Estimated by a model fitted to DFT

Within ML-estimated hybrid DFT (HSE06), Sb_B–Li_B in cubic boron arsenide (remark: shallow levels aren't counted) is found to have a charge-state transition level (2+/+) under the CBM of 1.82 eV. Vac_Ga–Hf_Ga in gallium arsenide (GaAs) was studied in ML-estimated hybrid DFT (HSE06), where its association energy (n-type limit, EF = Ec, energy cost of separating the pair) equals 1.06 eV. B on In's site next to Mg on In's site in bixbyite In2O3 [Ia-3] was studied in ML-predicted hybrid DFT (HSE06), where its association energy ((B_In-Mg_In)[2+] from B_In[+] + Mg_In[+], energy cost of separating the pair) equals 0.52 eV. Si_Mo–C_Mo in 2H-molybdenum disulphide was studied in estimated hybrid DFT (HSE06) (remark: shallow levels aren't counted), where its charge-state transition level (-/2-) referenced to the VBM equals 0.63 eV. Within surrogate hybrid DFT (HSE06), Ti_W–P_S in 2H-tungsten disulfide [No. 194] is found to have an association energy (neutral pair from neutral constituents, energy cost of separating the pair) of 0.32 eV. Li_i–Be_Si in 4H-silicon carbide [No. 186] was studied in estimated hybrid DFT (HSE06), where its association energy ((Be_Si-Li_i)[0] from Be_Si[-] + Li_i[+], energy cost of separating the pair) equals 1.46 eV. Within estimated hybrid DFT (HSE06), tantalum hopping between interstitial positions in gallium nitride (GaN) (q=0) is found to have a migration barrier of 1.47 eV. Ni_i–Zn_Ga in gallium antimonide (GaSb) was studied in surrogate hybrid DFT (HSE06) (remark: shallow levels aren't counted), where its charge-state transition level (0/-) referenced to the VBM equals 0.13 eV. Within ML-estimated hybrid DFT (HSE06), Zr_Zn–F_O in zinc oxide (ZnO) is found to have an association energy (neutral pair from neutral constituents, energy cost of separating the pair) of -0.73 eV. Si_In–Mg_Ga in monoclinic IGZO (InGaZnO4) [No. 10] (ordered alloy structure) was studied in ML-estimated hybrid DFT (HSE06), where its association energy ((Mg_Ga-Si_In)[+] from Mg_Ga[0] + Si_In[+], energy cost of separating the pair) equals 0.37 eV. Li_In–K_In in indium phosphide (InP) was studied in ML-hybrid DFT (HSE06), where its association energy ((K_In-Li_In)[0] from K_In[0] + Li_In[0], energy cost of separating the pair) equals 1.4 eV. Within ML-estimated hybrid DFT (HSE06), C migration by the vacancy mechanism in GeO2 [P3121] (α-quartz, on O's site, paired with a vacancy of O, charge 0) is found to have a migration barrier of 3.17 eV. Zr_i–Mn_Zr in monoclinic HZO (HfZrO4) [No. 7] (ordered alloy structure) was studied in ML-estimated hybrid DFT (HSE06), where its association energy ((Mn_Zr-Zr_i)[4-] from Mn_Zr[3-] + Zr_i[-], energy cost of separating the pair) equals 1.11 eV. Within ML-predicted hybrid DFT (HSE06), Fe on Ti's site next to Si on Ti's site in tetragonal SrTiO3 [I4/mcm] (remark: shallow levels aren't counted) is found to have a charge-state transition level (+/-) referenced to the VBM of 0.88 eV. Within ML-estimated hybrid DFT (HSE06), Sn on Al's site next to interstitial vanadium (V, which isn't a vacancy) in wurtzite AlN [P63mc] is found to have an association energy ((Sn_Al-vanadium_i)[4+] from Sn_Al[+] + vanadium_i[3+], energy cost of separating the pair) of -1.57 eV. Within ML-predicted hybrid DFT (HSE06), Na_B–B_N in h-boron nitride [No. 194] (remark: shallow levels aren't counted) is found to have a charge-state transition level (+/0) referenced to the VBM of 1.8 eV. Ga migration by the interstitial mechanism in LaAlO3 [R-3c] (rhombohedral, charge +1) was studied in ML-predicted DFT (r2SCAN), where its migration barrier equals 1.3 eV. Ag on Si's site next to Nb on Si's site in alpha-quartz SiO2 [P3221] was studied in ML-estimated hybrid DFT (HSE06) (remark: shallow levels aren't counted), where its charge-state transition level (0/-) referenced to the VBM equals 2.67 eV. Within estimated hybrid DFT (HSE06), a vacancy of Mg next to interstitial Cu in MgO [Fm-3m] is found to have an association energy ((Vac_Mg-Cu_i)[2+] from Vac_Mg[0] + Cu_i[2+], energy cost of separating the pair) of 2.81 eV. Within ML-estimated hybrid DFT (HSE06), Ti_Hf–Sr_Si in hafnon (hafnium silicate) is found to have an association energy ((Sr_Si-Ti_Hf)[2-] from Sr_Si[2-] + Ti_Hf[0], energy cost of separating the pair) of 0.93 eV. Within estimated hybrid DFT (HSE06), S on O's site next to interstitial N in wurtzite BeO [P63mc] is found to have an association energy (n-type limit, EF = Ec, energy cost of separating the pair) of 0 eV. Sc_Ga–F_O in beta-gallium(III) oxide [No. 12] was studied in ML-predicted hybrid DFT (HSE06), where its association energy ((F_O-Sc_Ga)[+] from F_O[+] + Sc_Ga[0], energy cost of separating the pair) equals 0.08 eV. Within ML-estimated hybrid DFT (HSE06), Si_Hf–Be_Hf in monoclinic hafnia (remark: shallow levels aren't counted) is found to have a charge-state transition level (0/2-) referenced to the VBM of 1.62 eV. Tantalum hopping between interstitial positions in zinc selenide (ZnSe) (q=+3) was studied in estimated DFT (r2SCAN), where its migration barrier equals 1.29 eV.